Rough figures, taken from calculations and perturbed at random.

For the bulk-to-site segregation energy for B for Si in plane 1 (site 3, with 4 Ti and 2 Si as neighbours) at a contact of amorphous Ti0.50Si0.50 on Si, sample 7, the approximate r2SCAN (VASP, unrelaxed, k points: 2) value is -0.4 eV.
Property: migration barrier E_m in the [0 1 0] direction; system: migration of the Na interstitial in θ-Al₂O₃ (q = +1); approximate r²SCAN value: 0.3 eV.
Estimated band offset CBM(ThCu₂P₂) − CBM(PbBr₂) for P-3m1 ThCu2P2(0001) on Pnma PbBr2(001) (approximate r2SCAN+rVV10 with HSE06 band edges): -1.07 eV.
As for the complex formed by substitutional Ga on the Si site and substitutional Sn on the Ge site in zincblende SiGe (long-range-ordered alloy) (remark: Sn_Ge(0) can rearrange into a lower defect), the binding energy (neutral defects, positive = bound) with approximate HSE comes out at -0.34 eV.
The value we adopt for the approximate HSE06+SOC band offset VBM(InAs₀.₃₇₅P₀.₆₂₅) − VBM(In₀.₇₅Ga₀.₂₅As₀.₈₁₂₅P₀.₁₈₇₅) of the InAs₁₋ₓPₓ (x = 0.625)/In₀.₇₅Ga₀.₂₅As₀.₈₁₂₅P₀.₁₈₇₅ heterojunction, (001) orientation, at the in-plane lattice constant of InP is -0.14 eV.
For the E_b (solute–vacancy, positive = attractive) of diffusion of the Ti_Ir-V_Ir complex in fcc Ir, approximate r²SCAN yields -0.24 eV.
